## Li5TaMo5Se8 [P1], H(i)
ML-HSE06 results
remark: further charges may be stable
(+1/0) level relative to the valence band maximum: 1.02 eV

## GeBPO5 [P-1], interstitial H
ML-r²SCAN with HSE06 band edges results
remark: further charges may be stable
(+1/0) level relative to the valence band maximum: 2.82 eV

## PbZrO3 [Pba2], Zr(i)
ML-r²SCAN with HSE06 band edges results
remark: further charges may be stable
(+1/0) level relative to the valence band maximum: 3.40 eV

## SrAl2Si4S12 [P4/mcc], S(i)
ML-r²SCAN with HSE06 band edges results
remark: further charges may be stable
(+1/0) level relative to the valence band maximum: 0.73 eV

## CuGaZrSe3 [Cmcm], Cr on Cu's site
ML-HSE06 results
remark: further charges may be stable
(+1/0) level relative to the valence band maximum: 0.57 eV

## Cu5ZnO6 [C2/m], N(O)
ML-HSE06 results
remark: further charges may be stable
(+1/0) level relative to the valence band maximum: 0.25 eV

## Sr3Sn2 [P43212], Ni(Sn)
ML-HSE06 results
remark: further charges may be stable
(+1/0) level relative to the valence band maximum: 0.11 eV

## aragonite-type PrBO3, Ir-on-Pr substitution
ML-r²SCAN with HSE06 band edges results
remark: further charges may be stable; 4f levels left out
(+1/0) level relative to the valence band maximum: 1.46 eV

## K2GdF5 [Pnma], H(i)
ML-HSE06 results
remark: further charges may be stable
(+1/0) level relative to the valence band maximum: 5.81 eV

## Ba4TiN4 [P-1], O(N)
ML-r2SCAN results
remark: further charges may be stable
(+1/0) level relative to the valence band maximum: 1.72 eV

## SrSc2S4 [Pnma], Eu on Sr's site
ML-r²SCAN with HSE06 band edges results
remark: further charges may be stable
(+1/0) level relative to the valence band maximum: 0.63 eV

## BiPO4 [I41/a], O(i)
ML-HSE06 results
remark: further charges may be stable
(+1/0) level relative to the valence band maximum: 0.82 eV

## C6H3Cl2OTl [P21/c], F(O)
ML-DD-RSH-CAM results
remark: further charges may be stable
(+1/0) level relative to the valence band maximum: 2.23 eV

## Ba6Cd3Ge7Se2S21O6 [P-1], Nd on Cd's site
ML-DD-RSH-CAM results
remark: further charges may be stable; 4f levels left out
(+1/0) level relative to the valence band maximum: 2.88 eV

## Ca11InSb9 [Iba2], Sn on In's site
ML-HSE06 results
remark: further charges may be stable
(+1/0) level relative to the valence band maximum: 0.70 eV

## ordered Na0.5Li0.5VO3 [C2/c], Mo(V)
ML-r²SCAN with HSE06 band edges results
remark: further charges may be stable
(+1/0) level relative to the valence band maximum: 3.42 eV